Surrogate-model predictions

compound	theory	remark	ideal work of separation [J/m2]
NiS(02-21) (R3m) covered by RhTe(10-11) (P63/mmc)	ML-r²SCAN+rVV10	-	1.56
Nb3Sn(111) (Pm-3n) covered by PrMg(100) (Pm-3m)	ML-r²SCAN+rVV10	-	2.6
CaZn2As2(0001) (P-3m1) covered by Ir(111) (Fm-3m)	ML-r²SCAN+rVV10	this method failed a lab check: work of separation	2.26
Pm-3m NiAl(110) on P-6m2 NbN(10-12)	ML-r²SCAN+rVV10	-	3.33
CoSn(10-10) (P6/mmm) covered by TiRu(111) (Pm-3m)	ML-r²SCAN+rVV10	-	3.45
Ti2N(110) (P42/mnm) covered by Ir4Si5(10-1) (P21/m)	ML-r²SCAN+rVV10	-	4.52
CoB(001) (Pnma) covered by Li(100) (Im-3m)	ML-r²SCAN+rVV10	-	2.71
NiAl(110) (Pm-3m) covered by ZrB2(10-11) (P6/mmm)	ML-r²SCAN+rVV10	-	3.4
LiBr(100) (Fm-3m) covered by Ag3PO4(110) (P-43n)	ML-r²SCAN+rVV10	-	0.57
WC(10-10) (P-6m2) covered by CuAu(101) (P4/mmm)	ML-r²SCAN+rVV10	-	2.75
Hf(0001) coating on corundum-structured Al2O3(11−20)	ML-r²SCAN+rVV10	this method failed a lab check: a work of adhesion's change between two substrates	2.3
P63/mmc Ru(0001) on I4/mcm Mo2B(211)	ML-r²SCAN+rVV10	-	5.45